Properties predicted by machine learning for known or invented materials

When TiPt8 on InAlAs2(001) is calculated with ML-DFT-r2SCAN, the γ_int is 0.03 J m⁻².
When CdLu deposited on ZrO₂ is calculated with ML-DFT-r2SCAN (remark: a learned potential made the glass), the unrelaxed work of separation is 3.60 J m⁻².
When MgZn2O3 (space group Cmc21) is calculated with ML-DFT-r2SCAN, the r2SCAN electronic dielectric constant is 3.61.
We ran ML-r²SCAN+rVV10 on C₄H₁₂N₆NiS₂ (space group P2₁, No. 4) and found that its effective hole mass is 7.7 mₑ.
When a-Fe-Co-B (38 at.% Co and 9 at.% B, balance Fe) is calculated with ML-DFT-r2SCAN (remark: a learned potential made the glass), the gravimetric density is 7.95 g/cm^3.
We ran ML-DFT-r2SCAN on Ga₂La₃Si₂ (space group C2/m, No. 12) and found that its ωp is 2.65 eV.
We ran ML-DFT-r2SCAN on non-crystalline (Y₀.₄₁Sc₀.₃₂Al₀.₂₇)₂O₃ (remark: a learned potential made the glass) and found that its predicted bandgap with tail states is 4.14 eV.
When BaGa7AgTe12 (space group R32) is calculated with ML-r²SCAN and r²SCAN+rVV10, the low-frequency dielectric constant is 13.8.